Machine-learning estimates for real and hypothetical materials:

Formula & Space group & Case & Functional & Remark & Result \\
\hline
BaGe4O9 & P321 & O self-interstitial (O_i), at the allowed chemical potentials that minimize its formation energy & ML-r²SCAN with HSE06 band edges & further charges may be stable & formation energy with Fermi level in mid gap 2.79 eV \\
Tb4Zr5W9(10-11) surface & P-31m & - & ML-r2SCAN & - & surface energy 1.89 J/m² \\
TiO2(101) (I41/amd) with an As2O5(110) overlayer, coincidence cell 2 & - & - & ML-r²SCAN+rVV10 with HSE06 band edges & - & valence offset (film less substrate) 0.15 eV \\
YNiBi(110) with a BaMgF4(010) overlayer, coincidence cell 3 & - & - & ML-r²SCAN+rVV10 with HSE06 band edges & - & valence offset (film less substrate) -7.25 eV \\